Source of all values: a machine-learned model estimating the named method's output, not calculations or measurements. Some random noise has been added.

System: As at a site normally held by Si at the junction of TiGe2 (C54) and SiGe(001) (remark: an idealized interface); functional: estimated r2SCAN; interface segregation energy: -0.86 eV.
Estimated r2SCAN predicts the dopant segregation energy (positive if the dopant prefers the semiconductor interior to every interface site) for substitutional Sb at the interface between HfZn2 and Si(110) (remark: an idealized interface) to be -1.5 eV.
In estimated r2SCAN, the segregation energy (dopant energy at the best interface site minus that inside the semiconductor) associated with the B-on-Ge substitution at the plane of contact between Gd3Si5 (AlB2 type with ordered vacancies) and Ge(111) (remark: an idealized interface) is -0.34 eV.
The entry for substitutional Ga on the Si site at the buried interface of Re-covered Si(110) (remark: an idealized interface) records the estimated r2SCAN best-site segregation energy as about -0.95 eV.
